Estimated by a model fitted to DFT

## Sn(110)/LuIr<sub>2</sub>(110)
surrogate r²SCAN+rVV10 results
work of separation: 3.27 J/m²